Machine-learning estimates, not calculations

Y5Si3(10-10) covered by Nb6C5(11-1)
functional: ML-predicted r2SCAN+rVV10
work of separation: 3.49 J/m²

P63/mmc Co(10-10) on P-3m1 CaZn2As2(0001)
functional: ML-predicted r2SCAN+rVV10
remark: this method failed a lab check: work of separation
work of separation: 1.99 J/m²